| Crystal | Functional | Remark | Electron barrier [eV] |
|---|---|---|---|
| BeCu on O-terminated diamond(001) | ML-r2SCAN with HSE06 band edges | this method failed a lab check | 3.08 |
| ScRe2 on AlN(0001) | ML-r2SCAN with HSE06 band edges | this method failed a lab check | 2.85 |
| MoIr on 3C-SiC(110) | ML-r2SCAN with HSE06 band edges | this method failed a lab check | 0.69 |
| Mg on 3C-SiC(110) | ML-r2SCAN with HSE06 band edges | this method failed a lab check | 0.67 |
| ScGa3/β-Ga2O3(001) Schottky junction | ML-r2SCAN with HSE06 band edges | this method failed a lab check | -0.04 |
| La3S4 on Ge(111) | ML-r2SCAN with HSE06 band edges | this method failed a lab check | 0.31 |
| LaCu2/CdZnTe2(001) Schottky junction | ML-r2SCAN with HSE06 band edges | this method failed a lab check | 0.16 |
| Be4B on diamond(111) | ML-r2SCAN with HSE06 band edges | this method failed a lab check | 4.52 |
| Be2Fe on Cd2SeTe(110) | ML-r2SCAN with HSE06 band edges | this method failed a lab check | -0.35 |
| PtCoO2 on c-BN(110) | ML-r2SCAN with HSE06 band edges | this method failed a lab check | 4.46 |
| Nb3Os on InAs(110) | ML-r2SCAN with HSE06 band edges | this method failed a lab check | -0.45 |
| HfGa3 on 4H-SiC(0001) | ML-r2SCAN with HSE06 band edges | this method failed a lab check | 1.19 |